ML-r2SCAN+D3 gives amorphous Ge14Si15Te71 (remark: a learned potential made the glass) an estimated band gap (tail states excluded) of 1.05 eV.

ML-HSE06 hybrid DFT predicts that amorphous 39.4Y2O3·54SiO2·6.6Al2O3 (remark: a learned potential made the glass) has an estimated band gap E_g including band-tail states of 5.57 eV.

ML-r2SCAN meta-GGA gives amorphous 45.6La2O3·29.8Al2O3·24.6SrO (remark: a learned potential made the glass) an estimated band gap E_g including band-tail states of 3.91 eV.

ML-HSE06 hybrid DFT gives amorphous Si0.76La0.22Mg0.02O1.075N0.53 (remark: a learned potential made the glass) an estimated band gap E_g including band-tail states of 4.44 eV.

ML-HSE06 hybrid DFT predicts that amorphous Si45As55 (remark: a learned potential made the glass) has an estimated band gap (tail states excluded) of 1.96 eV.

ML-r2SCAN meta-GGA predicts that amorphous (TeO2)0.84(TiO2)0.16 (remark: a learned potential made the glass) has an estimated band gap E_g including band-tail states of 2.29 eV.

ML-HSE06 hybrid DFT predicts that amorphous Ga11Ge8As21S60 (remark: a learned potential made the glass) has an estimated band gap (tail states excluded) of 2.61 eV.

ML-r2SCAN+D3 predicts that amorphous Ge18Te9Se17S56 (remark: a learned potential made the glass) has an estimated band gap (tail states excluded) of 1.93 eV.

ML-r2SCAN+D3 gives amorphous Ge24Se64S12 (remark: a learned potential made the glass) an estimated band gap (tail states excluded) of 1.86 eV.

ML-HSE06 hybrid DFT gives amorphous 36.5Ta2O5·22.2La2O3·41.3SiO2 (remark: a learned potential made the glass) an estimated band gap E_g including band-tail states of 5.09 eV.

ML-HSE06 hybrid DFT predicts that amorphous Ga3Ge21Se76 (remark: a learned potential made the glass) has an estimated band gap (tail states excluded) of 2.32 eV.

ML-r2SCAN+D3 predicts that amorphous Ge20Sb16Te64 (remark: a learned potential made the glass) has an estimated band gap (tail states excluded) of 0.92 eV.

ML-r2SCAN meta-GGA predicts that amorphous 47.9SiO2·19.8Ta2O5·32.3SrO (remark: a learned potential made the glass) has an estimated band gap E_g including band-tail states of 4.02 eV.

ML-HSE06 hybrid DFT gives amorphous 39Ta2O5·30La2O3·31Al2O3 (remark: a learned potential made the glass) an estimated band gap E_g including band-tail states of 5.15 eV.

ML-HSE06 hybrid DFT predicts that amorphous Ge24As11Se65 (remark: a learned potential made the glass) has an estimated band gap (tail states excluded) of 2.30 eV.

ML-HSE06 hybrid DFT gives amorphous Si24As20Te25Se31 (remark: a learned potential made the glass) an estimated band gap (tail states excluded) of 2.08 eV.